# Properties predicted by machine learning

Q: What does ML-r2SCAN give for a (100) slab of BaNd<sub>2</sub>Os<sub>3</sub>Si<sub>9</sub> [Cm]?
A: The surface energy is 1.27 J m-2.

Q: What does ML-r2SCAN give for Ni<sub>53</sub>B<sub>47</sub> glass (at.%) (remark: a learned potential made the glass)?
A: The ΔE<sub>form</sub> is -0.12 eV atom⁻¹.

Task: estimate the ML-r2SCAN+rVV10 result for Hg<sub>2</sub>AlSbTe<sub>2</sub> [Cc].
Answer: shear modulus G 16.8 GPa

Q: What does ML-r2SCAN with HSE06 band edges give for a substitutional magnesium impurity at the indium site in AgInO<sub>2</sub> [R-3m] (remark: further charges may be stable)?
A: The ε(0/-1) − E<sub>v</sub> is 0.20 eV.